Machine-learning estimates, not calculations

Compound; Case; Theory; Result
monoclinic ZrO2; B on Zr's site next to La on Zr's site; ML-HSE06; binding energy (positive if they attract) (Fermi level at the conduction band's bottom) 0.47 eV
monoclinic HfO2; complex of a Lu_Hf substitution and substitutional Sn on the Hf sublattice; surrogate HSE06; fixed-charge binding energy (q = 0) 0.15 eV